Values estimated by a neural network for real and hypothetical materials (not first-principles results):

When SnO(001) (litharge type) covered by Sb(0001) is calculated with ML-r2SCAN+rVV10 (remark: this method failed a lab check), the reversible work per unit area to separate the interface into two free surfaces is 0.29 J/m^2.
When PdSi(111) (MnP type) covered by Mo(110) is calculated with ML-r2SCAN+rVV10 (remark: this method failed a lab check), the reversible work per unit area to separate the interface into two free surfaces is 3.98 J/m^2.
When W(110) on Ta2B(101) (CuAl2 structure) is calculated with ML-r2SCAN+rVV10 (remark: this method failed a lab check), the reversible work per unit area to separate the interface into two free surfaces is 5.24 J/m^2.
When VSi2(0001) (C40 type) covered by Pt(111) is calculated with ML-r2SCAN+rVV10 (remark: this method failed a lab check), the reversible work per unit area to separate the interface into two free surfaces is 4.79 J/m^2.
We ran ML-r2SCAN+rVV10 on Al(111) on O-ended PdCoO2(0001) (delafossite structure) (remark: this method failed a lab check) and found that its reversible work per unit area to separate the interface into two free surfaces is 3.94 J/m^2.
We ran ML-r2SCAN+rVV10 on Ti-terminated Ti2AlC(0001) (211 MAX type) covered by Au(001) (remark: this method failed a lab check) and found that its reversible work per unit area to separate the interface into two free surfaces is 4.57 J/m^2.
We ran ML-r2SCAN+rVV10 on MoC(10−11) (tungsten carbide type) covered by Pt3Sn(111) (remark: this method failed a lab check) and found that its reversible work per unit area to separate the interface into two free surfaces is 3.58 J/m^2.
When Zr-terminated ZrB2(0001) (aluminium diboride type) covered by RuAl(110) is calculated with ML-r2SCAN+rVV10 (remark: this method failed a lab check), the reversible work per unit area to separate the interface into two free surfaces is 4.76 J/m^2.
When Sn(100) on TaB(111) (CrB structure) is calculated with ML-r2SCAN+rVV10 (remark: this method failed a lab check), the reversible work per unit area to separate the interface into two free surfaces is 2.26 J/m^2.
When SrVO3(110) (cubic perovskite type) covered by Pb(001) is calculated with ML-r2SCAN+rVV10 (remark: this method failed a lab check), the reversible work per unit area to separate the interface into two free surfaces is 0.48 J/m^2.
When LaOBr(001) (matlockite type) covered by Fe(110) is calculated with ML-r2SCAN+rVV10 (remark: this method failed a lab check), the reversible work per unit area to separate the interface into two free surfaces is 0.55 J/m^2.
We ran ML-r2SCAN+rVV10 on BiOCl(001) (matlockite type) covered by Ce(001) (remark: this method failed a lab check) and found that its reversible work per unit area to separate the interface into two free surfaces is 1.01 J/m^2.
We ran ML-r2SCAN+rVV10 on Sb(0001) on AlF3(01−12) (rhombohedral trifluoride structure) (remark: this method failed a lab check) and found that its reversible work per unit area to separate the interface into two free surfaces is 0.22 J/m^2.
When Ta3N5(011) (pseudobrookite type) covered by V(110) is calculated with ML-r2SCAN+rVV10 (remark: this method failed a lab check), the reversible work per unit area to separate the interface into two free surfaces is 3.40 J/m^2.
When ZrO2(−111) (baddeleyite structure) covered by Cu3Au(111) is calculated with ML-r2SCAN+rVV10 (remark: this method failed a lab check), the reversible work per unit area to separate the interface into two free surfaces is 0.92 J/m^2.
We ran ML-r2SCAN+rVV10 on MgF2(101) (rutile type) covered by Ga(010) (remark: this method failed a lab check) and found that its reversible work per unit area to separate the interface into two free surfaces is 0.37 J/m^2.
We ran ML-r2SCAN+rVV10 on TaN-terminated Ta2N(10−11) (ε-Fe2N type) covered by Rh(111) (remark: this method failed a lab check) and found that its reversible work per unit area to separate the interface into two free surfaces is 3.83 J/m^2.
When TiAl-terminated Ti3AlC(111) (antiperovskite type) covered by Sb(0001) is calculated with ML-r2SCAN+rVV10 (remark: this method failed a lab check), the reversible work per unit area to separate the interface into two free surfaces is 1.79 J/m^2.
We ran ML-r2SCAN+rVV10 on WSi2(001) (molybdenum disilicide type) covered by Pb(001) (remark: this method failed a lab check) and found that its reversible work per unit area to separate the interface into two free surfaces is 1.39 J/m^2.
When CaF2(111) (fluorite type) covered by Cu3Au(111) is calculated with ML-r2SCAN+rVV10 (remark: this method failed a lab check), the reversible work per unit area to separate the interface into two free surfaces is 0.43 J/m^2.
When V2O5(001) (shcherbinaite type) covered by In(101) is calculated with ML-r2SCAN+rVV10 (remark: this method failed a lab check), the reversible work per unit area to separate the interface into two free surfaces is 0.87 J/m^2.
We ran ML-r2SCAN+rVV10 on Sr-terminated SrVO3(001) (cubic perovskite type) covered by Sn(100) (remark: this method failed a lab check) and found that its reversible work per unit area to separate the interface into two free surfaces is 0.73 J/m^2.
We ran ML-r2SCAN+rVV10 on KCl(001) (rock salt type) covered by W(110) (remark: this method failed a lab check) and found that its reversible work per unit area to separate the interface into two free surfaces is 0.41 J/m^2.
We ran ML-r2SCAN+rVV10 on Re(0001) on In2O3(11−20) (corundum structure) (remark: this method failed a lab check) and found that its reversible work per unit area to separate the interface into two free surfaces is 2.44 J/m^2.